Surrogate-model predictions

## α-quartz SiO2 (space group P3221), Cd on Si's site next to interstitial F
surrogate hybrid DFT (HSE06) results
remark: shallow levels aren't counted
charge-state transition level (0/+1) referenced to the VBM: 0.7 eV

## hafnon (HfSiO4), complex of a substitutional Zn impurity at the Si site and a substitutional B impurity at the Si site (Zn_Si–B_Si)
surrogate hybrid DFT (HSE06) results
pair binding energy for neutral pair from neutral constituents (positive = bound): 1 eV

## bulk 2H-WSe2, Pt diffusing interstitially, q = +2
ML-estimated DFT (r2SCAN) results
migration barrier: 1.3 eV

## alpha-Al2O3 (space group R-3c), complex of the Cl interstitial and a substitutional Mg impurity at the Al site (Cl_i–Mg_Al)
ML-predicted hybrid DFT (HSE06) results
pair binding energy for (Mg_Al-Cl_i)× from Mg_Al′ + Cl_i• (positive = bound): 0.93 eV

## 4H-SiC (space group P6_3mc), complex of a substitutional S impurity at the Si site and a substitutional B impurity at the C site (S_Si–B_C)
surrogate hybrid DFT (HSE06) results
pair binding energy for (B_C-S_Si)′ from B_C′ + S_Si× (positive = bound): 1 eV

## wurtzite AlN, complex of a N interstitial and a substitutional Mg impurity at the Al site (N_i–Mg_Al)
estimated hybrid DFT (HSE06) results
pair binding energy for (Mg_Al-N_i)•• from Mg_Al× + N_i•• (positive = bound): 1.78 eV

## monoclinic ZrO2 (space group P2_1/c), complex of the Co interstitial and a Zr monovacancy (Co_i–V_Zr)
ML-predicted hybrid DFT (HSE06) results
pair binding energy for (V_Zr-Co_i)•• from V_Zr× + Co_i•• (positive = bound): 2.18 eV

## HfZrO4 (space group Pc), La on Hf's site next to a vacancy of Zr, an ordered alloy
surrogate hybrid DFT (HSE06) results
remark: shallow levels aren't counted
charge-state transition level (0/+1) referenced to the VBM: 0.82 eV

## BN (space group F-43m), Ge on B's site next to Mg on B's site
ML-hybrid DFT (HSE06) results
pair binding energy for (Ge_B-Mg_B)• from Ge_B• + Mg_B× (positive = bound): 0.24 eV

## HfO2 (space group Pca21), Be on Hf's site next to a vacancy of O
estimated hybrid DFT (HSE06) results
pair binding energy for (Be_Hf-V_O)′ from Be_Hf′′ + V_O• (positive = bound): 1.2 eV

## tetragonal SrTiO3, complex of a Sr monovacancy and a substitutional In impurity at the Ti site (V_Sr–In_Ti)
ML-estimated hybrid DFT (HSE06) results
pair binding energy for (In_Ti-V_Sr)′′′ from In_Ti′ + V_Sr′′ (positive = bound): -0.26 eV

## rock-salt MgO, vacancy-assisted diffusion of substitutional Na on Mg sites, q = -3
surrogate DFT (r2SCAN) results
migration barrier: 2.05 eV

## 2H-MoS2 (space group P6_3/mmc), complex of a substitutional W impurity at the Mo site and a substitutional Ga impurity at the Mo site (W_Mo–Ga_Mo)
ML-estimated hybrid DFT (HSE06) results
remark: shallow levels aren't counted
charge-state transition level (-2/-1) referenced to the VBM: 0.55 eV

## hexagonal La2O3 (space group P-3m1), complex of the F interstitial and a substitutional C impurity at the La site (F_i–C_La)
surrogate hybrid DFT (HSE06) results
remark: shallow levels aren't counted
charge-state transition level (-4/-2) under the CBM: 1.12 eV

## β-Ga2O3, complex of the Na interstitial and a substitutional Li impurity at the Ga site (Na_i–Li_Ga)
surrogate hybrid DFT (HSE06) results
pair binding energy for (Li_Ga-Na_i)• from Li_Ga× + Na_i• (positive = bound): 0.72 eV

## C-type Y2O3, complex of the F interstitial and a substitutional Cu impurity at the Y site (F_i–Cu_Y)
ML-estimated hybrid DFT (HSE06) results
pair binding energy for (Cu_Y-F_i)• from Cu_Y• + F_i× (positive = bound): 1.18 eV

## zinc-blende InP (space group F-43m), complex of the Li interstitial and a substitutional Be impurity at the In site (Li_i–Be_In)
ML-estimated hybrid DFT (HSE06) results
pair binding energy for Fermi energy at the valence band edge (positive = bound): 0.41 eV

## CuAu-type InGaAs2, complex of a substitutional Sn impurity at the In site and a substitutional Sc impurity at the Ga site (Sn_In–Sc_Ga), an ordered alloy
ML-estimated hybrid DFT (HSE06) results
pair binding energy for Fermi energy at the valence band edge (positive = bound): 0 eV

## diamond (C), complex of a substitutional Sn atom and a substitutional Cl atom (Sn_C–Cl_C)
ML-hybrid DFT (HSE06) results
remark: shallow levels aren't counted
charge-state transition level (-1/0) referenced to the VBM: 3.59 eV

## wurtzite GaN (space group P63mc), Ag on Ga's site next to Ti on Ga's site
surrogate hybrid DFT (HSE06) results
pair binding energy for (Ag_Ga-Ti_Ga)• from Ag_Ga× + Ti_Ga• (positive = bound): 0.29 eV

## zinc-blende GaP (space group F-43m), complex of a substitutional In impurity at the Ga site and a substitutional Al impurity at the Ga site (In_Ga–Al_Ga)
estimated hybrid DFT (HSE06) results
pair binding energy for neutral pair from neutral constituents (positive = bound): 0.02 eV

## C54 TiSi2, vacancy-assisted diffusion of substitutional W on Si sites
ML-predicted DFT (r2SCAN) results
migration barrier: 1.73 eV

## zinc-blende SiGe, complex of a substitutional Pt impurity at the Ge site and a substitutional P impurity at the Si site (Pt_Ge–P_Si), an ordered alloy
ML-predicted hybrid DFT (HSE06) results
pair binding energy for (P_Si-Pt_Ge)′ from P_Si• + Pt_Ge′′ (positive = bound): 1.05 eV

## diamond cubic Si (space group Fd-3m), Au on Si's site next to interstitial Cu
surrogate hybrid DFT (HSE06) results
pair binding energy for Fermi energy at the valence band edge (positive = bound): 0.31 eV